Estimates, from a fitted model

# ML-estimated Debye temperature [kelvins]
LuFeSi 318
BrRuGa 213
Sr3Mn2CoAs4O8 316
Y₂O₂₁B₆ 409
Zr1.12Ir0.686N0.294Sb0.9 265
SnNi₂Tb 285
V0.4Ta0.6 257
Ta₃Si₀.₂B₀.₈ 351
hexagonal SrMg₀.₈Ga₀.₂Ge (P6̄m2, no. 187) 303
Bi14Ir3 (Fddd) 117
Ta0.93Zr0.07C (Fm-3m) 602
SnRb₆O₄ 176
Mg2MnNiClF7 (P21/m) 443
cubic Mo₇Hf₃ (I4̄3m, no. 217) 340
In5Ni 195
TaFe₀.₉₉₄₅V₀.₁₇₅₅Te₃ 172